Estimates from a network trained on simulations (not calculations).

Task: estimate the ML-DFT-r2SCAN result for YRh (Pnma, No. 62).
Answer: phonon-limited resistivity at 300 K 32 μΩ cm

Task: estimate the ML-DFT-PBEsol result for WCo$_5$Pt$_6$ (Cmmm, No. 65).
Answer: phonon-limited resistivity at 300 K 16 μΩ cm